Machine-learning estimates for possibly hypothetical materials

compound, space group, system, method, remark, result
"a-TaSiLaTiON (13.9 at.% Ta, 8.2 at.% Si, 7.1 at.% La, 6.4 at.% Ti, 44.5 at.% O and 20 at.% N)", -, -, ML-r2SCAN, a learned potential made the glass, E_form -2.5 eV per atom
"amorphous hafnium magnesium aluminum oxide (Mg/(Hf+Mg+Al) = 0.18, Al/(Hf+Mg+Al) = 0.08)", -, -, ML-r2SCAN, a learned potential made the glass, total dielectric constant (electronic + ionic) 17
"InP/AlAs0.3125Sb0.6875 heterojunction, strained to InP (001)", -, -, ML-HSE06 + spin-orbit coupling, this method failed a lab check, valence band offset (InP relative to AlAs0.3125Sb0.6875) -0.7 eV
"amorphous lead hafnium lanthanum oxide (Hf/(Pb+Hf+La) = 0.4, La/(Pb+Hf+La) = 0.1)", -, -, ML-r2SCAN, a learned potential made the glass, total dielectric constant (electronic + ionic) 21
BaCu2Zn2, C2/m, -, ML-r2SCAN, -, plasma frequency 4.4 eV
FeBrCl, Cmc21, at 300 K, ML-r²SCAN+U+rVV10, -, κL (isotopically pure) 3.0 W/m-K
BaMg2In2N4, P4/m, -, ML-HSE06, -, enthalpy of formation -0.4 eV per atom
"amorphous niobium boron zirconium phosphorus oxide (B/(Nb+B+Zr+P) = 0.22, Zr/(Nb+B+Zr+P) = 0.21, P/(Nb+B+Zr+P) = 0.05)", -, -, ML-r²SCAN+rVV10, a learned potential made the glass, E-modulus 72 GPa